# A fitted model's guesses for materials that may not exist (not calculations)

[ML-r2SCAN] O5Ti2V (C2/c, no. 15), temperature: 300: mean lattice thermal conductivity with one isotope of each element at 300 K by the Boltzmann equation in r2SCAN = 9.9 W/(m K)
[ML-r2SCAN+U] C14H26MnO20S2 (P-1, no. 2), T = 300 K: isotopically pure lattice thermal conductivity = 1.55 W/(m K)
[ML-r2SCAN] Be2Ge2AsP3 (C2): mean lattice thermal conductivity with one isotope of each element at 300 K by the Boltzmann equation in r2SCAN = 57 W/(m K)
[ML-r2SCAN] ordered BeSn0.5Ge0.5Sb2 (I-4, no. 82): mean lattice thermal conductivity with one isotope of each element at 300 K by the Boltzmann equation in r2SCAN = 24.3 W/(m K)
[ML-r2SCAN+rVV10] Cr8Cs8Ge8O3S21Se8 (P1, no. 1), T = 300 K: isotopically pure lattice thermal conductivity = 0.81 W/(m K)
[ML-r2SCAN] Ac2Cr2O7Pb (C2/c, no. 15), temperature: 300: mean lattice thermal conductivity with one isotope of each element at 300 K by the Boltzmann equation in r2SCAN = 1.98 W/(m K)
[ML-r2SCAN] Cs2Li3GaS4 (Ibam), at 300 K: isotopically pure lattice thermal conductivity = 1.58 W/(m K)
[ML-r2SCAN+rVV10] S2SbTl (P42nm, no. 102), temperature: 300: mean lattice thermal conductivity with one isotope of each element at 300 K by the Boltzmann equation in r2SCAN = 0.65 W/(m K)
[ML-r2SCAN] Hf6N12SiTh2 (I41md, no. 109), T = 300 K: isotopically pure lattice thermal conductivity = 4.1 W/(m K)
[ML-r2SCAN+U] NiSi(BO3)2 (R-3), at 300 K: isotopically pure lattice thermal conductivity = 26.5 W/(m K)
[ML-r2SCAN] MnS14Si2Y6 (P2/c, no. 13), temperature: 300: mean lattice thermal conductivity with one isotope of each element at 300 K by the Boltzmann equation in r2SCAN = 1.53 W/(m K)
[ML-r2SCAN+rVV10] Mg4MnS5 (Pbam), temperature: 300: mean lattice thermal conductivity with one isotope of each element at 300 K by the Boltzmann equation in r2SCAN = 6.2 W/(m K)
[ML-r2SCAN] Cu2SnGeTe2S2 (C2), at 300 K: isotopically pure lattice thermal conductivity = 2.89 W/(m K)
[ML-r2SCAN] Tl2H27C30O13 (P-1, no. 2): mean lattice thermal conductivity with one isotope of each element at 300 K by the Boltzmann equation in r2SCAN = 0.88 W/(m K)
[ML-r2SCAN] Hg2(YO3)F (Pnma), at 300 K: isotopically pure lattice thermal conductivity = 3.03 W/(m K)
[ML-r2SCAN] Ca3GaO6Tl (R3m, no. 160): mean lattice thermal conductivity with one isotope of each element at 300 K by the Boltzmann equation in r2SCAN = 3.4 W/(m K)
[ML-r2SCAN+rVV10] K4Sc2UBi2Se10 (Pm), at 300 K: isotopically pure lattice thermal conductivity = 1.13 W/(m K)
[ML-r2SCAN+D4] GeOS (P21/c): mean lattice thermal conductivity with one isotope of each element at 300 K by the Boltzmann equation in r2SCAN = 3.2 W/(m K)
[ML-r2SCAN+rVV10] DyS3Sb (Pnma, no. 62): mean lattice thermal conductivity with one isotope of each element at 300 K by the Boltzmann equation in r2SCAN = 1.79 W/(m K)
[ML-r2SCAN] Ag3RbSc2Te5 (Cmcm, no. 63), T = 300 K: isotopically pure lattice thermal conductivity = 0.57 W/(m K)
[ML-r2SCAN] Hf2Li2N4O (Pca21, no. 29), T = 300 K: isotopically pure lattice thermal conductivity = 7.6 W/(m K)
[ML-r2SCAN+rVV10] HfPaCdCu3S7 (C2/m): mean lattice thermal conductivity with one isotope of each element at 300 K by the Boltzmann equation in r2SCAN = 1.39 W/(m K)
[ML-r2SCAN+rVV10] Cl7ThTl3 (Cm, no. 8): mean lattice thermal conductivity with one isotope of each element at 300 K by the Boltzmann equation in r2SCAN = 0.39 W/(m K)
[ML-r2SCAN+U] FeO4Ta (P2/c, no. 13), T = 300 K: isotopically pure lattice thermal conductivity = 9.0 W/(m K)